Estimates for ideal, clean interfaces

{"formula": "MgB2(10-10) [P6/mmm] on top of TiSe2(0001) [P-3m1]", "xc": "ML-r2SCAN+rVV10", "work of separation [J m-2]": 1.4}
{"formula": "Nb3Se4(11-20) [P6_3/m] on top of BaHI(001) [P4/nmm]", "xc": "ML-r2SCAN+rVV10", "remark": "this method failed a lab check: work of separation", "work of separation [J m-2]": 0.2}
{"formula": "TiAl(101)/KBr(001) interface", "xc": "ML-r2SCAN+rVV10", "remark": "this method failed a lab check: a work of adhesion's change between two substrates", "work of separation [J m-2]": 0.5}
{"formula": "HfH2(101) [I4/mmm] on top of RbErS2(10-14) [R-3m]", "xc": "ML-r2SCAN+rVV10", "remark": "this method failed a lab check: work of separation", "work of separation [J m-2]": 0.9}
{"formula": "Nb2AlC(0001) [P6_3/mmc] on top of SiO2(10-10) [P3_221]", "xc": "ML-r2SCAN+rVV10", "remark": "this method failed a lab check: work of separation", "work of separation [J m-2]": 3.5}
{"formula": "Pnma SrH2(100) on Pna21 CdP2(100)", "xc": "ML-r2SCAN+rVV10", "work of separation [J m-2]": 0.8}
{"formula": "La(001)/rutile-type SiO2(100) interface", "xc": "ML-r2SCAN+rVV10", "remark": "this method failed a lab check: a work of adhesion's change between two substrates", "work of separation [J m-2]": 0.8}
{"formula": "Nb(110) [Im-3m] on top of Ru(10-10) [P6_3/mmc]", "xc": "ML-r2SCAN+rVV10", "work of separation [J m-2]": 5.9}
{"formula": "Mn2Au(001) [I4/mmm] on top of YSi2(10-11) [P6/mmm]", "xc": "ML-r2SCAN+rVV10", "work of separation [J m-2]": 2.6}
{"formula": "LiZn(100) [Fd-3m] on top of Cs2P3(111) [Fmmm]", "xc": "ML-r2SCAN+rVV10", "remark": "this method failed a lab check: work of separation", "work of separation [J m-2]": 0.4}
{"formula": "LaRh(010) [Cmcm] on top of Ge(111) [Fd-3m]", "xc": "ML-r2SCAN+rVV10", "remark": "this method failed a lab check: work of separation", "work of separation [J m-2]": 2.1}
{"formula": "Pm-3m Ti3AlN(110) on P63mc CdS(11-20)", "xc": "ML-r2SCAN+rVV10", "remark": "this method failed a lab check: work of separation", "work of separation [J m-2]": 2.7}
{"formula": "Fe3Al2Si4(010) [Cmcm] on top of ZrTe2(0001) [P-3m1]", "xc": "ML-r2SCAN+rVV10", "work of separation [J m-2]": 0.9}
{"formula": "YGe3(010) [Cmcm] on top of Ba3P2O8(0001) [R-3m]", "xc": "ML-r2SCAN+rVV10", "remark": "this method failed a lab check: work of separation", "work of separation [J m-2]": 0.6}
{"formula": "Al(100) [Fm-3m] on top of In(001) [I4/mmm]", "xc": "ML-r2SCAN+rVV10", "work of separation [J m-2]": 1.3}
{"formula": "Mg(10-10) [P6_3/mmc] on top of WC(10-11) [P-6m2]", "xc": "ML-r2SCAN+rVV10", "work of separation [J m-2]": 2.6}
{"formula": "LaGa2(0001) [P6/mmm] on top of TbMg(110) [Pm-3m]", "xc": "ML-r2SCAN+rVV10", "work of separation [J m-2]": 2}
{"formula": "CaMoO4(112) [I4_1/a] on top of Ca2V2O7(101) [P-1]", "xc": "ML-r2SCAN+rVV10", "work of separation [J m-2]": 0.8}
{"formula": "MgGeAs2(001) [I-42d] on top of PtAs2(100) [Pa-3]", "xc": "ML-r2SCAN+rVV10", "work of separation [J m-2]": 1.7}
{"formula": "BaMoO3(100) [Pm-3m] on top of Ti2AlN(0001) [P6_3/mmc]", "xc": "ML-r2SCAN+rVV10", "work of separation [J m-2]": 3.9}
{"formula": "TiO2(100) [P4_2/mnm] on top of CdF2(110) [Fm-3m]", "xc": "ML-r2SCAN+rVV10", "work of separation [J m-2]": 1}
{"formula": "Pm-3m ScPt(110) on R-3m TlBiS2(10-14)", "xc": "ML-r2SCAN+rVV10", "remark": "this method failed a lab check: work of separation", "work of separation [J m-2]": 2}
{"formula": "Tb(0001) [P6_3/mmc] on top of ZrW2(110) [Fd-3m]", "xc": "ML-r2SCAN+rVV10", "work of separation [J m-2]": 3.9}
{"formula": "Ga2O3(01-12) [R-3c] on top of BeS(110) [F-43m]", "xc": "ML-r2SCAN+rVV10", "work of separation [J m-2]": 1.6}
{"formula": "MgGeAs2(001) [I-42d] on top of LiAlSi(100) [F-43m]", "xc": "ML-r2SCAN+rVV10", "work of separation [J m-2]": 2.8}
{"formula": "Cu(111) [Fm-3m] on top of ThRh3(111) [Pm-3m]", "xc": "ML-r2SCAN+rVV10", "work of separation [J m-2]": 3.3}
{"formula": "TaON(100) [P2_1/c] on top of Ba2HfS4(001) [I4/mmm]", "xc": "ML-r2SCAN+rVV10", "work of separation [J m-2]": 1}
{"formula": "Re(0001)/Sn-terminated CaSnO3(010) interface", "xc": "ML-r2SCAN+rVV10", "remark": "this method failed a lab check: a work of adhesion's change between two substrates", "work of separation [J m-2]": 2.6}
{"formula": "MoC(10-10) [P-6m2] on top of AlTaO4(001) [Pbcn]", "xc": "ML-r2SCAN+rVV10", "remark": "this method failed a lab check: work of separation", "work of separation [J m-2]": 0.9}
{"formula": "LiPd(10-11) [P-6m2] on top of KBr(100) [Fm-3m]", "xc": "ML-r2SCAN+rVV10", "remark": "this method failed a lab check: work of separation", "work of separation [J m-2]": 0.6}
{"formula": "KNiF3(100) [Pm-3m] on top of NaCl(110) [Fm-3m]", "xc": "ML-r2SCAN+rVV10", "work of separation [J m-2]": 0.6}
{"formula": "Pt2Si(101) [I4/mmm] on top of Ti5Si4(100) [P4_12_12]", "xc": "ML-r2SCAN+rVV10", "work of separation [J m-2]": 3.7}